{"compound": "Nb-In-Ru-W compound NbInRuW", "space_group": "#164", "method": "ML-DFT (r2SCAN)", "formation energy [eV per atom]": -0.03}
{"compound": "Ti8Ru", "space_group": "I4/mmm", "method": "ML-DFT (r2SCAN)", "formation energy [eV per atom]": -0.10}
{"compound": "cesium tin ruthenium chloride (Cs2SnRuCl6)", "space_group": "#164", "method": "ML-r2SCAN+rVV10", "formation energy [eV per atom]": -1.54}
{"compound": "scandium aluminum nitride (Sc2AlN3)", "space_group": "#44", "method": "ML-DFT (r2SCAN)", "formation energy [eV per atom]": -1.84}
{"compound": "Mn-Al-Cu-Ag compound Mn2Al15CuAg3", "space_group": "#36", "method": "ML-DFT (r2SCAN)", "formation energy [eV per atom]": -0.08}
{"compound": "Mn-Rh-Zn-Ga compound MnRhZnGa", "space_group": "#216", "method": "ML-DFT (r2SCAN)", "formation energy [eV per atom]": -0.41}
{"compound": "Y2Hf2Co3W2S3", "space_group": "#166", "method": "ML-DFT (r2SCAN)", "formation energy [eV per atom]": -0.88}
{"compound": "Sb4PSe2S", "space_group": "P2/m", "method": "ML-DFT (r2SCAN)", "formation energy [eV per atom]": -0.05}